BaMg2P2 [P-3m1], phosphorus self-interstitial (P_i)
functional: ML-r²SCAN+rVV10 with HSE06 band edges
remark: further charges may be stable
(+1/0) thermodynamic transition level above the valence band edge: 1.0 eV